Surrogate-model predictions

With ML-HSE06 hybrid DFT, we obtain for the (Be_Si + Sb_C) complex in 3C-SiC a pairing energy (Be_Si⁻ + Sb_C⁺ → (Be_Si-Sb_C)⁰, > 0 is attractive) of 1.97 eV.